ML estimates for known or invented materials

Calculations on a neutral V_O center in As3O7 (#15) (oxygen-rich environment) with ML-r2SCAN+U yield a change in net magnetic moment of -0.01 μB.
With ML-r2SCAN+U, we obtain for a neutral H vacancy in Mn(NH2SO3)2·4H2O (P21/c) (H-rich) a change in net magnetic moment of 0.88 μB.
With ML-r2SCAN meta-GGA, we obtain for a neutral V_Os center in HfOsGe (#186) (osmium-rich environment) a change in net magnetic moment of 0.00 μB.
With ML-r2SCAN meta-GGA, we obtain for a neutral V_In center in InP (#216) (indium-rich environment) a change in net magnetic moment of 1.40 μB.
Calculations on a neutral V_Sb center in LaRh4Sb12 (#204) (antimony-rich environment) with ML-r2SCAN meta-GGA yield a change in net magnetic moment of 0.00 μB.
With ML-r2SCAN meta-GGA, we obtain for a neutral Sb vacancy in NbSb31O48 (P1) (Sb-rich) a change in net magnetic moment of 1.03 μB.
With ML-r2SCAN+rVV10, we obtain for a neutral Ga vacancy in Al3In6Ga9B2Te5Se15 (Pm) (Ga-rich) a change in net magnetic moment of 0.04 μB.
Calculations on a neutral V_Zn center in Ba2PdZn3 (#25) (zinc-rich environment) with ML-r2SCAN meta-GGA yield a change in net magnetic moment of 0.00 μB.
With ML-r2SCAN meta-GGA, we obtain for a neutral N vacancy in Ti6ON (R32) (N-rich) a change in net magnetic moment of 0.01 μB.
With ML-r2SCAN meta-GGA, we obtain for a neutral V_Ga center in Ba4PdGa4 (#137) (gallium-rich environment) a change in net magnetic moment of 0.00 μB.
With ML-r2SCAN+U, we obtain for a neutral O vacancy in Zn3Sb4O6F6 (P-3) (O-rich) a change in net magnetic moment of 0.00 μB.
Calculations on a neutral V_Ru center in RuP (#187) (ruthenium-rich environment) with ML-r2SCAN meta-GGA yield a change in net magnetic moment of 0.00 μB.
Calculations on a neutral V_Si center in RuSi (#187) (silicon-rich environment) with ML-r2SCAN meta-GGA yield a change in net magnetic moment of 0.00 μB.
With ML-r2SCAN meta-GGA, we obtain for a neutral V_Rh center in YRhSi (#62) (rhodium-rich environment) a change in net magnetic moment of 0.00 μB.
With ML-r2SCAN meta-GGA, we obtain for a neutral O vacancy in La12TiO20 (I23) (O-rich) a change in net magnetic moment of 0.00 μB.
Calculations on a neutral V_W center in La6WO12 (#148) (tungsten-rich environment) with ML-r2SCAN meta-GGA yield a change in net magnetic moment of 0.56 μB.